- Ag$_3$F$_8$ (P2$_1$/c, monoclinic): ML-r2SCAN+U hole effective mass 12.3 m₀
- Al$_2$Si$_2$Yb (P-3m1, trigonal): ML-r²SCAN E$_{form}$ -0.40 eV per atom
- V3GeC (Cmcm): ML-r²SCAN electron-phonon resistivity at 300 K 52 micro-ohm cm
- C$_3$Zr$_4$ (Pm-3m, cubic), (210) slab: ML-r²SCAN E$_{vac}$ − E$_F$ 3.23 eV
- amorphous 50ZrO$_2$·43.6GeO$_2$·6.4La$_2$O$_3$: ML-r2SCAN with HSE06's shift (remark: a learned potential made the glass; this method failed a lab check) predicted Tauc bandgap E$_g$ 5.22 eV
- LiScZn7Sn3O16 (P2): ML-r²SCAN predicted bandgap 0.58 eV
- cubic BeTe(110) deposited on orthorhombic Ca$_3$VN$_3$(100): ML-r2SCAN+rVV10 (remark: this method failed a lab check) work of separation W$_{sep}$ 0.56 J/m^2
- Ti4VSi3 (P-31m), V and Ti on each other's sites, charge: 0: ML-r²SCAN antisite pair formation energy (nearby sites) 0.29 eV
- crystalline WOsN2 on amorphous Al2O3: ML-r²SCAN (remark: a learned potential made the glass; this method failed a lab check) effective work function 4.93 eV
- niobium metal (P6$_3$/mmc, hexagonal), dilute Sb dopant: ML-r²SCAN solution energy E$_{sol}$ (elemental solute reference) -1.08 eV
- Si$_3$Ge channel with an amorphous AlPO$_4$ dielectric: ML-r2SCAN with hybrid band edges (remark: a learned potential made the glass; this method failed a lab check) conduction band offset (AlPO$_4$ minus Si$_3$Ge) 3.38 eV
- disodium oxide (I4$_1$/amd, tetragonal): ML-r²SCAN static ε$_r$ 6.6
- BrNbO$_3$Zn (P-3m1, trigonal): ML-HSE06 predicted bandgap 4.01 eV
- AsH$_4$N$_2$O$_6$V$_3$ (P1, triclinic): ML-r2SCAN+U static ε$_r$ 10.3
- GaSb/In0.0625Al0.9375As0.5Sb0.5 on GaSb(001): ML-HSE06 + spin-orbit coupling (remark: this method failed a lab check) hole barrier from GaSb into In$_{0.0625}$Al$_{0.9375}$As$_{0.5}$Sb$_{0.5}$ 0.59 eV
- Bi$_6$Mg$_3$Pd$_{12}$Pt$_2$Zn$_2$ (P-3m1, trigonal): ML-r²SCAN E$_{form}$ -0.39 eV per atom
- Ce$_2$Ge$_3$Zn$_6$ (P-62m, hexagonal), neutral $\mathrm{V_{Ce}}$, Ce-rich: ML-r²SCAN energy of formation 3.31 eV
- amorphous 61SiO$_2$·22TiO$_2$·17MgO: ML-r²SCAN (remark: a learned potential made the glass) predicted gap with tail states 3.14 eV
- 1L MoS$_2$ channel with an amorphous GaYO$_3$ dielectric: ML-r2SCAN with hybrid band edges (remark: a learned potential made the glass; this method failed a lab check) conduction band offset (GaYO$_3$ minus MoS$_2$) 2.14 eV
- Ge$_7$PdS$_2$Se$_{14}$ (R-3m, rhombohedral): ML-HSE06 + spin-orbit coupling electron effective mass m* 0.41 m₀
- Ag$_2$GeSe$_2$Te (Imm2, orthorhombic), neutral $\mathrm{V_{Se}}$, Se-rich: ML-r²SCAN energy of formation 1.21 eV
- K2Ni2Si2O7 (P-31m), (20-21) surface: ML-r2SCAN+U surface energy σ 0.76 J/m^2
- CH$_3$O$_3$CrPb (R-3, rhombohedral), (0001) slab, from the bulk band edges: ML-HSE06 IP 5.25 eV
- C$_{28}$H$_{32}$HgO$_9$ (C2, monoclinic): ML-r2SCAN+rVV10 electron effective mass m* 4.8 m₀